formula	space group	theory	reflectance trough wavelength [nm]
Ag6 Au3 Cu16 Mg26 Y6	F$\bar{4}$3m	ML-DFT-r2SCAN	459
cubic antiperovskite Ni$_3$GaN	-	ML-DFT-r2SCAN	524
Ag2 Y1 Zn1	I4/mmm	ML-DFT-r2SCAN	435
MnFeCu	Cmcm	ML-DFT-r2SCAN	489
Sb1 Sn1 V1	Fddd	ML-DFT-r2SCAN	478
C2 Ga1 Hf2 Pd5	P4/mbm	ML-DFT-r2SCAN	513
Lu3 N4 Sc8 Se1	R$\bar{3}$m	ML-DFT-r2SCAN	451
Ag7 O1 Sb2 Se4 Tl1 Y6	R3m	ML-r2SCAN+rVV10	532